Machine-learning estimates for real and hypothetical materials (not simulated directly)

Calculations on a monoclinic TiO(001) contact to hexagonal BeO(10-10) with ML-r2SCAN+rVV10 with HSE06 band edges (remark: this method failed a lab check) yield an electron barrier of 4.34 eV.

Calculations on a cubic LuRh2(100) contact to hexagonal BeO(10-10) with ML-r2SCAN+rVV10 with HSE06 band edges (remark: this method failed a lab check) yield an electron barrier of 4.91 eV.

With ML-r2SCAN+rVV10 with HSE06 band edges, we obtain for a tetragonal Hf2Si(211) contact to orthorhombic AlGaN2(010) [wurtzite (10-10)] (remark: this method failed a lab check) an electron barrier of 1.65 eV.

With ML-r2SCAN+rVV10 with HSE06 band edges, we obtain for a monoclinic Cu6Sn5(100) contact to tetragonal SrHCl(001) (remark: this method failed a lab check) an electron barrier of 2.21 eV.

With ML-r2SCAN+rVV10 with HSE06 band edges, we obtain for a tetragonal CoPt(100) contact to cubic K2Se(111) (remark: this method failed a lab check) an electron barrier of 0.51 eV.

Calculations on a monoclinic Ni3Sn4(100) contact to zinc-blende BN(110) with ML-r2SCAN+rVV10 with HSE06 band edges (remark: this method failed a lab check) yield an electron barrier of 2.71 eV.

With ML-r2SCAN+rVV10 with HSE06 band edges, we obtain for Fm-3m InTe(111) on Pnma Ca2Sn(001) (remark: this method failed a lab check) an electron barrier of 0.60 eV.

Calculations on Cmc21 MoP2(021) on C2/c Y2MoO6(110) with ML-r2SCAN+rVV10 with HSE06 band edges (remark: this method failed a lab check) yield an electron barrier of 0.38 eV.

Calculations on Pbam Ru5Si3(010) on F-43m GaSb(100) with ML-r2SCAN+rVV10 with HSE06 band edges (remark: this method failed a lab check) yield an electron barrier of 0.56 eV.

With ML-r2SCAN+rVV10 with HSE06 band edges, we obtain for a MgCu2-type ScNi2(110) contact to trigonal Pr2O2S(0001) (remark: this method failed a lab check; 4f levels left out) an electron barrier of 0.88 eV.

With ML-r2SCAN+rVV10 with HSE06 band edges, we obtain for a fcc Ni(100) contact to trirutile MgSb2O6(001), fit 2 (remark: this method failed a lab check) an electron barrier of 0.66 eV.

Calculations on a cubic RuAl(100) contact to tetragonal Ba3TiS5(001) with ML-r2SCAN+rVV10 with HSE06 band edges (remark: this method failed a lab check) yield an electron barrier of 0.62 eV.